Estimates, from a fitted model

# ML-estimated direct band gap [electron volts]; ML-estimated mean atomic volume [Å³]; ML-estimated elastic modulus E [gigapascals]; ML-estimated enthalpy of formation [eV/atom]; ML-estimated Vickers hardness [GPa]
Ba₀.₆Sr₀.₄Si₂: 1.03, 25.1, 78, -0.46, 4.4
Ho₂CuSe₂I₂Br₂: 2.12, 30.3, 30.2, -1.54, 1.3
Sb₃P₃Ir: 0.77, 21.2, 152, -0.35, 7.4
YbMg₂O₄: 2.81, 11.42, 194, -3.20, 10
SrHgAsO₄: 3.88, 15.34, 78, -1.89, 3.2
Sr₂NbBiS₆: 1.67, 24.1, 62, -1.39, 2.1
Sn0.96Ag0.04O: 2.49, 18.45, 59, -1.42, 2.7
P₀.₉₆Sn₀.₀₄: 1.83, 21.5, 49.1, -0.02, 3.6
Sr₂SiSe₄: 3.18, 28.0, 44.6, -1.61, 2.2
V₀.₇₃Mo₀.₂₇O₂: 0.98, 10.31, 218, -2.37, 11
Ba₀.₁Sr₀.₉Si₂: 0.59, 24.1, 79, -0.42, 4.6
As₀.₆₁P₀.₃₉: 1.21, 21.1, 58, -0.02, 3.0
Ge₀.₄Sn₀.₆S: 1.38, 23.0, 48.0, -0.47, 1.0
K₀.₅₅Cs₀.₄₅Cl (#225): 7.78, 34.9, 21.3, -2.28, 0.14
Si₀.₀₄₃₇H₀.₀₀₂₃Ge₀.₉₄₅Sn₀.₀₀₉: 0.91, 22.7, 110, -0.01, 6.4
Eu₂.₇Sr₀.₃Ga₂P₄: 0.99, 23.9, 85, -1.12, 4.8
Ag3SeBr: 1.54, 22.9, 31.4, -0.25, 0.48
Rb₄BiAs₃Pd₆Se₁₁: 1.31, 26.5, 29.2, -0.58, 1.4
OC3: 2.25, 11.66, 42.7, -0.16, 9
Rb₂PtSi₂: 1.14, 29.5, 42.6, -0.37, 2.8
Cs₂AgBiBr₁.₄₈I₄.₅₂: 2.06, 41.6, 21.0, -1.04, 0.68
BaHoCuSe₃: 2.14, 25.5, 69, -1.79, 2.3
Li₆Cd₂Se₂S₃: 3.31, 19.21, 57, -1.26, 1.4
Eu₃Li₀.₁Ag₁.₉Sn₂S₈: 2.19, 23.8, 55, -1.26, 2.1